Within ML-DD-r2SCANH with spin-orbit coupling, ScSbF₈ (space group #12) is found to have an excess of the least direct gap over the band gap by DD-r2SCANH of 0.009 eV. Sr2GdTi3Zn8Sn3 (space group Cm) was studied in ML-r2SCAN meta-GGA, where its transverse sound speed equals 2.45 km/s.